Surrogate-model predictions

rhombohedral Ba3As2O8(0001) deposited on orthorhombic LaInO3(110) by estimated r²SCAN+rVV10 => ideal work of separation 1.16 J/m2
Cu(111) coating on HfGeO4(112) by estimated r²SCAN+rVV10 (remark: this method failed a lab check: a work of adhesion's change between two substrates) => ideal work of separation 1.65 J/m2
fcc Au(100) deposited on tetragonal WSi2(001) by estimated r²SCAN+rVV10 => ideal work of separation 2.81 J/m2
P-3m1 TiTe2(0001) on Fd-3m LaRu2(111) by estimated r²SCAN+rVV10 => ideal work of separation 1.5 J/m2
tetragonal VNi3(001) deposited on CsCl-type ThTe(100) by estimated r²SCAN+rVV10 => ideal work of separation 4.21 J/m2
tetragonal V3B2(100) deposited on hexagonal SrAs(10-10) by estimated r²SCAN+rVV10 (remark: this method failed a lab check: work of separation) => ideal work of separation 2.36 J/m2
orthorhombic GeSe(001) deposited on monoclinic ZnAs2(100) by estimated r²SCAN+rVV10 => ideal work of separation 0.43 J/m2
Ir(111) coating on KCl(110) by estimated r²SCAN+rVV10 (remark: this method failed a lab check: a work of adhesion's change between two substrates) => ideal work of separation 0.55 J/m2
hexagonal K3As(0001) deposited on tetragonal KAlF4(102) by estimated r²SCAN+rVV10 => ideal work of separation 0.43 J/m2
cubic Ta3Al2C(100) deposited on tetragonal Sr4As2O(001) by estimated r²SCAN+rVV10 (remark: this method failed a lab check: work of separation) => ideal work of separation 1.91 J/m2
Fm-3m CoSi2(111) on F-43m ScPtSb(110) by estimated r²SCAN+rVV10 (remark: this method failed a lab check: work of separation) => ideal work of separation 2.12 J/m2
hexagonal Ti(10-10) deposited on trigonal SrMg2Sb2(10-11) by estimated r²SCAN+rVV10 (remark: this method failed a lab check: work of separation) => ideal work of separation 1.6 J/m2
P6422 TaSi2(10-11) on P63/mmc Ru(0001) by estimated r²SCAN+rVV10 => ideal work of separation 4.57 J/m2
fcc Pb(100) deposited on tetragonal MoSi2(101) by estimated r²SCAN+rVV10 => ideal work of separation 1.55 J/m2
hexagonal Zr5Al3C(10-11) deposited on cubic SrMg(110) by estimated r²SCAN+rVV10 => ideal work of separation 1.81 J/m2
cubic V3Sn(100) deposited on bcc Li(100) by estimated r²SCAN+rVV10 => ideal work of separation 1.82 J/m2
cubic Sc3InN(100) deposited on L12 Ni3Si(100) by estimated r²SCAN+rVV10 => ideal work of separation 3.88 J/m2
P-3m1 PdTe2(0001) on C2/m TaSb2(001) by estimated r²SCAN+rVV10 => ideal work of separation 1.93 J/m2
L12 Ni3Si(111) deposited on tetragonal CuAl2(110) by estimated r²SCAN+rVV10 => ideal work of separation 3.87 J/m2
orthorhombic Ni2Ge(100) deposited on hexagonal Re(0001) by estimated r²SCAN+rVV10 => ideal work of separation 3.79 J/m2
P-43m Cu3TaS4(100) on Fm-3m TbN(100) by estimated r²SCAN+rVV10 => ideal work of separation 1.1 J/m2
tetragonal CoSn2(101) deposited on cuprite Cu2O(110) by estimated r²SCAN+rVV10 (remark: this method failed a lab check: work of separation) => ideal work of separation 1.49 J/m2
tetragonal Hf2Si(211) deposited on 1T-PtTe2(0001) by estimated r²SCAN+rVV10 => ideal work of separation 1.66 J/m2
cubic AuZn(100) deposited on ε-GaSe(0001) by estimated r²SCAN+rVV10 (remark: this method failed a lab check: work of separation) => ideal work of separation 0.54 J/m2